Neural-network predictions for materials that may not exist (not first-principles results)

compound; symmetry; system; functional; remark; result
strontium calcium phosphide Sr2Ca3P4; P21/c; temperature: 300; ML-r2SCAN; -; mean lattice thermal conductivity with one isotope of each element at 300 K by the Boltzmann equation in r2SCAN 2.7 W/(m K)
cubic HfO2(111) with an orthorhombic Ba2ZnAs2(010) overlayer; -; -; ML-r2SCAN+rVV10; this method failed a lab check; work of separation 0.6 J/m²
As2 Be1 Ge2 P2 Zn1; Cm; for T = 300 K; ML-r2SCAN; -; isotopically pure lattice thermal conductivity 32 W/(m K)
amorphous Hf0.81Y0.13Ga0.06O1.075N0.554; -; -; ML-r2SCAN+rVV10; a learned potential made the glass; density 9.1 g/cm³
Dy8AgPt7Pb8; C2; Pt and Pb on each other's sites, charge: 0; ML-r2SCAN; -; energy to exchange two nearby atoms 2.1 eV
potassium lead tin chloride K8Pb3SnCl16; C2/m; -; ML-r2SCAN+rVV10; -; bulk modulus 22 GPa
Ho4SnPt3; Cmmm; (010) surface; ML-r2SCAN; -; surface energy 1.0 J/m2
thallium calcium fluoride Tl2CaF8; C2/m; -; ML-r2SCAN; without LO-TO splitting; highest zone-center phonon frequency 504 cm-1